Compound; Symmetry; Functional; Result
V3MnN; Cmcm; ML-r²SCAN; Poisson's ratio ν 0.216
Si4Pt3Au6C2N2O16; R3; ML-r²SCAN; second-order elastic constant C12 50 GPa
VAlDy2O6; P21/c; ML-r²SCAN+U and HSE06; highest LO frequency of the IR-active modes 743 cm^-1
KSb2As2N7; Pmm2; ML-r²SCAN; Young's modulus 82 GPa